Estimated by a model fitted to DFT

B on Ge's site next to Sr on Ge's site in α-quartz GeO2 (space group P3121) was studied in ML-hybrid DFT (HSE06) (remark: shallow levels aren't counted), where its trap level E_t − E_v (2+/1+) equals 0.43 eV.
Within surrogate hybrid DFT (HSE06), the S-Sc pair (SO–ScHf) in polar orthorhombic hafnium(IV) oxide (space group Pca2₁, no. 29) (remark: shallow levels aren't counted) is found to have a trap level E_t − E_v (3+/1+) of 1.7 eV.